Machine-learning estimates, not calculations

Within surrogate r²SCAN+rVV10, an As2Te3(100)/rhombohedral InSe(0001) stack is found to have a W_sep of 0.2 J/m2. a NbAs(103)/Ag2SO4(111) stack was studied in surrogate r²SCAN+rVV10 (remark: this method failed a lab check: work of separation), where its W_sep equals 1.1 J/m2. Pm-3m HoHg(111) on Pm-3m YbIn(111) was studied in surrogate r²SCAN+rVV10, where its W_sep equals 2.6 J/m2. Within surrogate r²SCAN+rVV10, the GeO2(0001) (quartz type)/Ag(001) interface (remark: this method failed a lab check: a work of adhesion's change between two substrates) is found to have a W_sep of 0.5 J/m2. Within surrogate r²SCAN+rVV10, the rock salt-type NbC(110)/Ag(111) interface (remark: this method has passed no lab check, and failed one on pairs that react) is found to have a W_sep of 2.6 J/m2. a HfC(100)/Bi12GeO20(100) stack was studied in surrogate r²SCAN+rVV10 (remark: this method failed a lab check: work of separation), where its W_sep equals 1.7 J/m2. Within surrogate r²SCAN+rVV10, a Cr2AlC(0001)/FeNi3(100) stack is found to have a W_sep of 6.2 J/m2. a SrMg(111)/PtCoO2(0001) stack was studied in surrogate r²SCAN+rVV10, where its W_sep equals 4.6 J/m2. a TiGa3(112)/HfSi(210) stack was studied in surrogate r²SCAN+rVV10, where its W_sep equals 2.8 J/m2. a ZrSi2(010)/SnO2(100) stack was studied in surrogate r²SCAN+rVV10 (remark: this method failed a lab check: work of separation), where its W_sep equals 3.6 J/m2. Within surrogate r²SCAN+rVV10, a Th(100)/tetragonal BaTiO3(100) stack (remark: this method failed a lab check: work of separation) is found to have a W_sep of 2.3 J/m2. a Mg2Si(111)/PbTi3O7(100) stack was studied in surrogate r²SCAN+rVV10, where its W_sep equals 1.3 J/m2.